Machine-learning estimates, not calculations

Formula  Space group  Case  Theory  Result
ZnS  F-43m  ruthenium migration by the interstitial mechanism, zinc-blende, charge 0  ML-estimated HSE06  diffusion barrier 1.04 eV
BN  -  I in interstitial configuration [-1], hexagonal  ML-r2SCAN  migration enthalpy 0.31 eV
In2O3  Ia-3  Cu hopping via vacancies, bixbyite, on In's site, paired with a vacancy of In, charge -5  estimated r2SCAN  long-range migration barrier 1.91 eV
SnO2  -  W_Sn with a neighbouring V_Sn in the -4 charge state, rutile  ML-estimated r2SCAN  activation energy for migration 3.5 eV
AlAs  F-43m  Zr interstitial, q = +2, zinc-blende  surrogate r2SCAN  migration barrier 1.91 eV
anatase TiO2  -  F on the O site paired with a O vacancy carrying total charge +3  ML-predicted HSE06  migration barrier 1.19 eV
ZnSe  F-43m  vacancy-mediated P diffusion, zinc-blende, on Se's site, paired with a vacancy of Se, charge 0  estimated r2SCAN  diffusion barrier 1.99 eV
BAs  F-43m  La migration by the interstitial mechanism, zinc-blende, charge +3  ML-HSE06  migration energy 2.49 eV